Compound & Symmetry & System & Method & Remark & Result \\
\hline
Ti9Se2(010) [Pbam]/CuBSe2(101) [I-42d] contact & - & - & ML-r2SCAN+rVV10 with HSE06 band edges & this method failed a lab check & electron barrier 1.44 eV \\
MgGe2Bi2 & R-3m & - & ML-HSE06 & - & predicted band gap 0.00 eV \\
ErSi deposited on AlP(001) & - & - & ML-r2SCAN & - & interface energy 0.04 J/m² \\
LiTl(110) [Pm-3m]/Ag2O(100) [Pn-3m] & - & - & ML-r2SCAN+rVV10 & this method failed a lab check & work of separation 2.54 J/m² \\
SiO2 with a V3Be overlayer & - & - & ML-r2SCAN & a learned potential made the glass; this method failed a lab check & effective work function 3.99 eV \\
amorphous SiO2/HfO2 with a mixed-oxide dipole layer (75% Sn, 25% Na) & - & - & ML-r2SCAN & a learned potential made the glass; this method failed a lab check; the HfO2 is largely crystalline & threshold shift -0.449 V \\
VP4 on AlP(001) & - & - & ML-r2SCAN & - & interface energy 1.24 J/m² \\
Hf2Pd deposited on Si(100) & - & - & ML-r2SCAN with HSE06 band edges & this method failed a lab check & electron barrier 0.29 eV \\
orthorhombic IrFe2Mn & Cmcm & - & ML-r2SCAN & - & plasma frequency 3.39 eV \\
TlLu3V4O16 & P-4m2 & - & ML-r2SCAN & - & shear modulus 49 GPa \\
orthorhombic ZrRh2S5 & Cmcm & - & ML-r2SCAN+rVV10 & - & predicted band gap 0.10 eV \\
a-Sb38Te28As18Se16 & - & - & ML-r2SCAN with HSE06's shift & a learned potential made the glass; this method failed a lab check & predicted Tauc gap 0.65 eV \\
Sr deposited on CdS(0001) & - & - & ML-r2SCAN & - & interface energy -4.79 J/m² \\
monoclinic In8BeBa3Te16 & Pm & - & ML-HSE06 & - & predicted band gap 1.40 eV \\
tetragonal Ga6Sm & P4/nbm & - & ML-r2SCAN & - & formation energy -0.39 eV/atom \\
monoclinic Sr3YC2N4F5 & Cm & vacancy-mediated fluorine self-diffusion, ion charge: -1, path: the easiest & ML-r2SCAN on a learned potential's paths & - & migration barrier 0.60 eV \\
cubic Ta2Mg4O9 & P2_13 & - & ML-r2SCAN & - & shear modulus 79 GPa \\
monoclinic C13H9ClO4 & P2_1 & - & ML-r2SCAN+rVV10 & - & hole mass 8.1 m_e \\
tetragonal Rh2Ir2V5Nb5Ti2 & P-4m2 & - & ML-r2SCAN & - & bulk modulus 222 GPa \\
triclinic Nb2Se9 & P-1 & hydrogen interstitial (H_i) & ML-r2SCAN+rVV10 with HSE06 band edges & further charges may be stable & transition level above valence band (0/-1) 0.59 eV \\
CaGa2As2(20-25) [R-3m]/6H SiC(10-10) & - & - & ML-r2SCAN+rVV10 & this method failed a lab check & work of separation 2.27 J/m² \\
Y2NiMnO6 & C2/m & (110) surface, from the bulk band edges & ML-r2SCAN+U & - & ionization energy 4.57 eV \\
triclinic Au2Fe2Zr & P-1 & - & ML-HSE06 & - & predicted band gap 0.00 eV \\
Cu3Au(111)/Ga2O3(11−20) (corundum structure) & - & - & ML-r2SCAN+rVV10 & this method failed a lab check & work of separation 1.14 J/m² \\
orthorhombic Sb16Se3 & Cmc2_1 & - & ML-r2SCAN+rVV10 & - & predicted band gap 0.00 eV \\
Ru2Si deposited on SiGe(100) & - & - & ML-r2SCAN & - & interface energy 0.21 J/m² \\
a-Al2O3-SiO2 (molar ratio 83.5:16.5) & - & - & an ML model of a learned potential & - & density 2.89 g/cm³ \\
Ga(010) on Mo-ended Mo2B(001) (CuAl2 structure) & - & - & ML-r2SCAN+rVV10 & this method failed a lab check & work of separation 3.60 J/m² \\
SrZrO3/SrGe0.75Ti0.25O3, pseudomorphic on LaAl0.75Sc0.25O3(001) & - & - & an ML model of a dielectric-dependent hybrid + spin-orbit coupling & this method failed a lab check & hole barrier from the first layer into the second -0.40 eV \\
triclinic Ca(HSeO3)2·H2O & P-1 & - & ML-r2SCAN & without LO-TO splitting & highest zone-center phonon frequency 3524 cm-1 \\
Cd5SeS4 & I-4m2 & - & ML-r2SCAN & - & electronic permittivity by r2SCAN 5.68 \\
Al2O3 with a Nb3Cu overlayer, interfacial oxygen 2 nm⁻² & - & - & ML-r2SCAN & a learned potential made the glass; this method failed a lab check & effective work function 4.04 eV \\